Machine-learning estimates

ML-r²SCAN run on AuPt₅Sc₄ (#12) finished: λ at the reflectance dip = 430 nm
ML-r²SCAN run on BaAu11Sn (C2/m) finished: quasi-static Q_LSPR (−ε_1/ε_2) at 633 nm = 0.89